{"compound": "RbLiHfS3", "space_group": "No. 63", "system": "lithium vacancy", "method": "ML-r2SCAN with HSE06 band edges", "remark": "further charges may be stable", "charge-state transition level (+/0) referenced to the VBM [eV]": 0.33}
{"compound": "ordered Sc2Se0.5S2.5", "space_group": "No. 12", "system": "fluorine at the sulfur position", "method": "ML-HSE06", "remark": "further charges may be stable", "charge-state transition level (+/0) referenced to the VBM [eV]": 0.91}
{"compound": "In2GeSe4", "space_group": "R-3m", "system": "Se vacancy", "method": "ML-DD-RSH-CAM", "remark": "further charges may be stable", "charge-state transition level (+/0) referenced to the VBM [eV]": 0.61}
{"compound": "Ge3AsP2", "space_group": "No. 12", "system": "phosphorus vacancy", "method": "ML-HSE06", "remark": "further charges may be stable", "charge-state transition level (+/0) referenced to the VBM [eV]": 0.11}